Zn3Se2O in No. 1; ML-r2SCAN shifted to the HSE06 gap; 589 nm birefringence: 0.094
NaCuHfSe3 in Pnma; ML-r2SCAN shifted to the HSE06 gap; 589 nm birefringence: 0.59
C12H14CsN7O3 in No. 15; ML-r2SCAN+rVV10 shifted to the HSE06 gap; 589 nm birefringence: 0.32
NaTlCaCl6 in No. 163; ML-r2SCAN+rVV10 shifted to the HSE06 gap; 589 nm birefringence: 0.0221
SrSnTi2O7 in No. 5; ML-r2SCAN shifted to the HSE06 gap; 589 nm birefringence: 0.049
CaCdV2O8 in No. 139; ML-r2SCAN+U shifted to the HSE06 gap; 589 nm birefringence: 0.228
Al2SeO6 in P321; ML-r2SCAN shifted to the HSE06 gap; 589 nm birefringence: 0.026
BiI2F in C2/m; ML-r2SCAN+rVV10 shifted to the HSE06 gap; 589 nm birefringence: 0.48
KNaSiS3 in No. 12; ML-r2SCAN+rVV10 shifted to the HSE06 gap; 589 nm birefringence: 0.103
AgCeBrCl4 in No. 12; ML-r2SCAN+rVV10 shifted to the HSE06 gap; 589 nm birefringence: 0.69
VBO4 in No. 15; ML-r2SCAN shifted to the HSE06 gap; 589 nm birefringence: 0.097
C7H14Tc2O3 in No. 31; ML-r2SCAN+rVV10 shifted to the HSE06 gap; 589 nm birefringence: 0.133
Ba3PSe5 in Pnma; ML-r2SCAN+rVV10 shifted to the HSE06 gap; 589 nm birefringence: 0.129
PbMo2O5(SeO3)2 in P-1; ML-r2SCAN+rVV10 shifted to the HSE06 gap; 589 nm birefringence: 0.193
monoclinic thallium perrhenate; ML-r2SCAN shifted to the HSE06 gap; 589 nm birefringence: 0.038
YbI2 (ytterbium(II) iodide) in No. 61; ML-r2SCAN+rVV10 shifted to the HSE06 gap; 589 nm birefringence: 0.0235